compound, method, rigid work of separation [J m-2]
1L-ZrNCl contacted by Pb(110), ML-r²SCAN+rVV10, 0.31
1L-PtS2 contacted by TiSe2, ML-r²SCAN+rVV10, 0.29
1L-ZrSe2 contacted by Rh(111), ML-r²SCAN+rVV10, 1.57
1L-MoSSe (Se side down) contacted by Au(100), ML-r²SCAN+rVV10, 0.73
1L-GaS contacted by NiSi2(111), ML-r²SCAN+rVV10, 0.30
monolayer SnS2 on NbSe2, ML-r²SCAN+rVV10, 0.24
1L-α-In2Se3 (tetrahedral In down) contacted by TaN(100), ML-r²SCAN+rVV10, 2.85
1L-SnS2 contacted by ZrC(100), ML-r²SCAN+rVV10, 0.92
1L-MoSSe (Se side down) contacted by HfSiS, ML-r²SCAN+rVV10, 0.30
1L-ZrNCl contacted by CoSi2(110), ML-r²SCAN+rVV10, 0.26
monolayer MoSSe (S side down) on Au(111), ML-r²SCAN+rVV10, 0.64
1L-Bi2Te3 contacted by Au(110), ML-r²SCAN+rVV10, 0.90
1L-α-In2Se3 (tetrahedral In down) contacted by Pb(100), ML-r²SCAN+rVV10, 0.28
1L-BiOBr contacted by Rh(111), ML-r²SCAN+rVV10, 0.60
1L-HfSe2 contacted by HfTe2, ML-r²SCAN+rVV10, 0.23
1L-PdSe2 contacted by Ir(110), ML-r²SCAN+rVV10, 3.27